## Mg2Zr7O16 in R-3, Mg vacancy
ML-r²SCAN with HSE06 band edges results
remark: further charges may be stable
(0/+1) CTL above the VBM: 1.4 eV

## O6 Sn1 Ta2 in Pnma, O_i defect
ML-r²SCAN with HSE06 band edges results
remark: further charges may be stable
(0/+1) CTL above the VBM: 0.7 eV

## As4 Cl12 Mg3 Zn9 in Pm-3m, v_Cl defect
ML-HSE06 hybrid DFT results
remark: further charges may be stable
(0/+1) CTL above the VBM: 2.1 eV

## ordered Ba0.25Sr0.75O in Cmmm, Co_Sr defect
ML-HSE06 hybrid DFT results
remark: further charges may be stable
(0/+1) CTL above the VBM: 1.4 eV